Machine-learning estimates, not calculations

Q: What does ML-estimated HSE06 give for a single Si atom replacing C immediately neighbouring the Pd-on-C substitution in cubic diamond (C) (remark: shallow levels aren't counted)?
A: The energy of the -1/-2 transition above the valence band top is 4.23 eV.

Task: estimate the ML-HSE06 result for P substituting for O next to Y replacing a Ti atom in rutile TiO2 (remark: shallow levels aren't counted).
Answer: ε(0/-2) − E_V 2.2 eV

Task: estimate the ML-estimated HSE06 result for Ge on the Mg sublattice and Ni at an interstitial site on neighbouring sites in rock-salt MgO (remark: shallow levels aren't counted).
Answer: ε(-1/-2) − E_V 5.89 eV

Q: What does ML-HSE06 give for the Ca_Zr-P_O pair in monoclinic ZrO2 (remark: shallow levels aren't counted)?
A: The ε(0/-1) − E_V is 3.04 eV.

Task: estimate the estimated HSE06 result for a Mg_Si substitution beside lithium at a silicon site in quartz (SiO2) in P3221 (remark: shallow levels aren't counted).
Answer: position of the -1/-2 level above the VBM 3.78 eV

Task: estimate the ML-HSE06 result for Sr on Zr's site next to W on Zr's site in HfZrO4 in Pc (an ordered alloy) (remark: shallow levels aren't counted).
Answer: -3/-4 charge-state transition energy above the VBM 5.26 eV

Q: What does surrogate HSE06 give for a nearest-neighbor pair of a manganese atom occupying a hafnium site and lithium on the hafnium site in polar orthorhombic HfO2 (remark: shallow levels aren't counted)?
A: The energy of the -1/-2 transition above the valence band top is 1.72 eV.

Q: What does ML-predicted HSE06 give for Sc on the Ge site next to an extra, interstitial F atom in rutile GeO2 (remark: shallow levels aren't counted)?
A: The E(-1/-2) − E_VBM is 1.62 eV.

Q: What does ML-HSE06 hybrid DFT give for a vacant sulfur site neighboring the vanadium interstitial in molybdenite (MoS$_{2}$) in P6$_{3}$/mmc, no. 194 (remark: shallow levels aren't counted)?
A: The charge-state transition level (1+/0) referenced to the VBM is 0.65 eV.

Task: estimate the surrogate HSE result for Sn on Ga's site next to interstitial vanadium (V, which isn't a vacancy) in zinc-blende GaSb in F-43m (remark: shallow levels aren't counted).
Answer: charge-state transition level (2+/1+) referenced to the VBM 0.38 eV

Q: What does estimated HSE06 give for aluminum replacing an arsenic atom paired with zirconium in place of one aluminum atom in zinc-blende AlAs (remark: shallow levels aren't counted)?
A: The transition level above valence band (0/-1) is 1.2 eV.

Q: What does surrogate HSE06 give for phosphorus at a silicon site paired with sulfur on the silicon site in 4H-SiC in P63mc (remark: shallow levels aren't counted)?
A: The thermodynamic charge transition level (+1/0) from the valence band is 3.05 eV.

Q: What does ML-estimated HSE06 give for zinc substituting for germanium next to a V_Ge vacancy in Ge-I (remark: shallow levels aren't counted)?
A: The transition level above valence band (0/-1) is 0.06 eV.

Q: What does ML-HSE06 give for Zr substituting for Sc beside a Ga atom occupying a Sc site in cubic Sc2O3 in Ia-3 (remark: shallow levels aren't counted)?
A: The transition level above valence band (+2/+1) is 0.16 eV.

Task: estimate the surrogate HSE06 result for antimony in place of one silicon atom beside a Na_Si substitution in SiGe, ordered as zinc blende (the real alloy is random) (remark: shallow levels aren't counted).
Answer: -1/-2 level, VBM-referenced 0.69 eV

Task: estimate the estimated HSE06 result for a complex of lanthanum at an aluminum site and an extra, interstitial chlorine atom in α-Al2O3 in R-3c (remark: shallow levels aren't counted).
Answer: +3/+2 thermodynamic level (from VBM) 0.16 eV

Task: estimate the ML-HSE06 result for a V_Zn vacancy beside Cd substituting for Zn in zinc-blende ZnTe (remark: shallow levels aren't counted).
Answer: transition level above valence band (-1/-2) 0.54 eV

Task: estimate the ML-HSE06 result for the first-neighbour pair formed by a single Mn atom replacing B and the Mo_B substitutional defect in zinc-blende BAs (remark: shallow levels aren't counted).
Answer: transition level above valence band (+1/0) 1.07 eV

Q: What does ML-estimated HSE06 give for Fe occupying one Ti site with one Ca atom in place of a host Ti atom as its nearest neighbour in tetragonal SrTiO3 (remark: shallow levels aren't counted)?
A: The position of the +2/+1 level above the VBM is 0.37 eV.

Q: What does ML-predicted HSE06 give for substitutional Ca on the B site and one C atom in an interstitial position on neighbouring sites in BN in F-43m (remark: shallow levels aren't counted)?
A: The ε(+1/0) above the valence band maximum is 1.92 eV.

Task: estimate the surrogate HSE06 result for interstitial Fe next to interstitial vanadium (V, which isn't a vacancy) in diamond cubic Si in Fd-3m (remark: shallow levels aren't counted).
Answer: double donor level (2+/+) above Ev 0.31 eV

Task: estimate the surrogate HSE06 result for the As vacancy next to a Cr atom at an interstitial site in zinc-blende GaAs (remark: shallow levels aren't counted).
Answer: (+2/+1) level measured from the valence band maximum 0.09 eV

Task: estimate the estimated HSE06 result for the Ga_Ca-O_F pair in cubic CaF2 (remark: shallow levels aren't counted).
Answer: E(+2/+1) − E_VBM 1.68 eV

Q: What does ML-estimated HSE06 give for Si on Al's site next to interstitial O in wurtzite AlN in P63mc (remark: shallow levels aren't counted)?
A: The energy of the +1/-1 transition above the valence band top is 2.64 eV.